compound & symmetry & method & estimated band gap [eV] \\
\hline
Na2CrI6 & P-1, No. 2 & ML-r2SCAN+U+rVV10 & 0.00 \\
Ca2Zn2FeCo & R3, No. 146 & ML-DFT-r2SCAN & 0.00 \\
LaZrN3 & P1, No. 1 & ML-DFT-r2SCAN & 1.04 \\
Mg3Hf4N8 & R-3m, No. 166 & ML-DFT-r2SCAN & 0.00 \\
Mn10Tl7Te15 & I-4m2, No. 119 & ML-optB88-vdW & 0.10 \\
Na3Mn2Tl3F14 & Cm, No. 8 & ML-r2SCAN+U & 1.69 \\
SrB2 & R-3m, No. 166 & ML-r2SCAN+rVV10 & 0.00 \\
BaSrSb & P4/nmm, No. 129 & ML-r2SCAN+rVV10 & 0.00 \\